Output of a DFT surrogate for materials that may not exist (not calculations):

When BiSn₃ (space group No. 51) is calculated with ML-r²SCAN, the optical reflectivity R at 650 nm is 83 %.
We ran ML-r²SCAN shifted to the HSE06 gap on Na₃O₆Sr₂Ta (space group No. 12) and found that its predicted absorption edge offset above Eg is 0.19 eV.
When NiRuTa (space group No. 38) is calculated with ML-r²SCAN, the interband contribution to ε2 at 0.5 eV is 64.
When Ti3GeO (space group P63/mmc) is calculated with ML-r²SCAN, the average elastic wave velocity vm is 4.3 km s⁻¹.
When Mg₃O₄P (space group No. 221) is calculated with ML-r²SCAN+U shifted to the HSE06 gap, the photon energy hν at the 10 per micron onset of direct absorption is 2.7 eV.
When F₈MgNi₂Sr (space group No. 65) is calculated with ML-r²SCAN+U shifted to the HSE06 gap, the refractive index n (λ = 589 nm) is 1.5.
We ran ML-r²SCAN on Hf₂NbTe (space group No. 123) and found that its ρ·λ is 14 ×10⁻¹⁶ Ω m².
When Ag₄Br₁₂Cs₄Na₃Rb (space group No. 5) is calculated with ML-r²SCAN+rVV10, the energy offset between the first and second valence bands is 0.05 eV.